Surrogate-model predictions

Formula  Method  Remark  Result
Im-3m Nb(100) on Pm-3n W(100)  ML-r2SCAN+rVV10  -  ideal work of separation (W_sep) 5.5 J/m^2
I4/mcm Pt3Ge(112) on Fm-3m NbN(100)  ML-r2SCAN+rVV10  -  ideal work of separation (W_sep) 2.51 J/m^2
SrMg(111)/Cu(111) interface  ML-r2SCAN+rVV10  -  ideal work of separation (W_sep) 2.14 J/m^2
Hf3Si2(110)/MgBr2(0001) interface  ML-r2SCAN+rVV10  this method failed a lab check: work of separation  ideal work of separation (W_sep) 0.48 J/m^2
RbTbS2(10-14)/CdTe(111)B interface  ML-r2SCAN+rVV10  -  ideal work of separation (W_sep) 0.52 J/m^2
Ti(0001) in contact with HfGeO4(001)  ML-r2SCAN+rVV10  this method failed a lab check: a work of adhesion's change between two substrates  separation work 4.24 J/m^2
Ti3InN(100)/Cs2O(10-14) interface  ML-r2SCAN+rVV10  this method failed a lab check: work of separation  ideal work of separation (W_sep) 1.51 J/m^2
cubic ZnS(110)/SrBi2Ta2O9(100) interface  ML-r2SCAN+rVV10  -  ideal work of separation (W_sep) 0.64 J/m^2